Throughout this document, values are a machine-learned model's estimates of what the named functional would produce, not calculations or measurements. Some random noise has been added.

In this work, the binding energy (drop in energy from two distant neutral defects to one neutral pair) for interstitial F in the first coordination shell of P substituting for La in LaAlO3 at the surrogate HSE06 level is 5.05 eV.
For reference, the surrogate r2SCAN bulk-to-interface segregation energy for substitutional Al on the Si site in the interfacial region of ScNiSi (relaxed from COD 1523283)/Si(001) (remark: an idealized interface) is -1.5 eV.
For reference, the surrogate r2SCAN relaxed separation work (lower of the values for leaving the impurity on the film or on the substrate) for a layer of CuAu(101) on a substrate of CuAl2-type Ta2Si(112) with an amount of P equivalent to 1/3 ML sandwiched between them (remark: not checked against measurements) is 1.4 J/m2.
We report the surrogate r2SCAN dopant segregation energy (best interface site relative to the semiconductor interior, negative if the interface is preferred) for substitutional Al at the Si(110) face beneath a layer of Na (remark: an idealized interface) as -1.14 eV.
The table lists the surrogate HSE06 neutral-pair binding energy for Cl on the O sublattice as a nearest neighbour of a single Si atom replacing Sr in tetragonal SrTiO3 as 0.4 eV.
If surrogate HSE06 is used for a single Na interstitial as a nearest neighbour of F occupying one O site in θ-Al2O3, the resulting neutral binding energy (referenced to the two isolated neutral defects, positive if pairing is favoured) is -0.1 eV.
We report the surrogate r2SCAN+rVV10 relaxed adhesion energy (work per area to split the interface, minimized over which surface keeps the impurity) for a film of V(110) on NiSi2(110) (fluorite structure) with Cl at a coverage of 1/4 ML at the interface (remark: this method has passed no lab check, and failed one on pairs that react) as 1.5 J/m².
